Output of a DFT surrogate for real and hypothetical materials (not first-principles results)

ML-r²SCAN predicts that tetragonal Ba$_7$Bi$_3$O$_2$ (I4/mmm) has an estimated band gap E$_g$ of 0.0 eV.